Estimated by a model fitted to DFT

We ran ML-predicted HSE06 on one Al atom in place of a host Zr atom as a nearest neighbour of K at an interstitial site in monoclinic ZrO2 and found that its energy lowering upon pairing, Al_Zr(-1) + K_i(+1) → Al_Zr–K_i(0) is 0.97 eV.
We ran estimated HSE06 on Mn at a Ga site next to a Co_i interstitial in wurtzite GaN [P63mc] and found that its binding energy (positive if they attract) (between neutral defects) is 2.57 eV.
We ran estimated HSE06 on substitutional Nb on the Zn site immediately neighbouring one Cl atom in place of a host Se atom in zinc-blende ZnSe and found that its charge-neutral pair binding energy is 0.93 eV.
When the Ge_Al-La_Al complex in zinc-blende AlAs is calculated with surrogate HSE06, the binding energy evaluated at the conduction band's bottom is 0.08 eV.
When the Li_i defect as a nearest neighbour of one N atom in place of a host Si atom in Si-I is calculated with ML-estimated HSE06, the Fermi-level-dependent binding energy at the conduction band's bottom is 1.23 eV.
When a nearest-neighbor pair of a H_i interstitial and silicon substituting for indium in bixbyite In2O3 [Ia-3] is calculated with ML-HSE06, the binding energy (positive if they attract) (Fermi level at the host's own trapped hole's level) is 0.3 eV.
When Lu on In's site next to interstitial H in zinc-blende InP [F-43m] is calculated with ML-estimated HSE06, the binding energy (positive if they attract) (Lu_In(0) + H_i(-1) → Lu_In–H_i(-1)) is 0.25 eV.
When a Ni interstitial beside an Al_Ti substitution in tetragonal SrTiO3 is calculated with surrogate HSE06, the energy gain upon Al_Ti(-1) + Ni_i(+1) → Al_Ti–Ni_i(0) is 0.28 eV.
When a complex of W on the Al sublattice and Ga on the O sublattice at nearest-neighbour separation in rhombohedral LaAlO3 is calculated with ML-HSE06, the fixed-charge binding energy (q = -1) is 1.59 eV.
When the Lu_Sn-P_Sn complex in rutile SnO2 is calculated with ML-estimated HSE06, the pair binding energy (Lu_Sn(+1) + P_Sn(+1) → Lu_Sn–P_Sn(+2)) is 0.67 eV.
When an interstitial Na atom next to Cr at an interstitial site in c-BN is calculated with surrogate HSE06, the binding energy (positive if they attract) (between neutral defects) is 2.15 eV.
We ran ML-predicted HSE06 on the nearest-neighbour configuration of one Al atom in an interstitial position and Y substituting for Al in α-Al2O3 and found that its binding energy (positive if they attract) (Y_Al(0) + Al_i(+1) → Y_Al–Al_i(+1)) is 0.69 eV.
When Y replacing a Hf atom next to a N atom at an interstitial site in monoclinic HfO2 is calculated with ML-estimated HSE06, the binding energy (positive if they attract) (Fermi level at the host's own trapped hole's level) is 0.57 eV.
When Ti on C's site next to interstitial Na in 4H-SiC is calculated with ML-estimated HSE06, the neutral complex dissociation energy is 1.05 eV.
When the Cl_i defect and an empty Ti lattice site on neighbouring sites in anatase (TiO2) is calculated with estimated HSE06, the binding energy (positive if they attract) (v_Ti(0) + Cl_i(+1) → v_Ti–Cl_i(+1)) is 1.37 eV.
We ran ML-HSE06 on interstitial Cl beside a V_O vacancy in rock-salt MgO and found that its defect-pair binding energy for v_O(+1) + Cl_i(0) → v_O–Cl_i(+1) is 2.09 eV.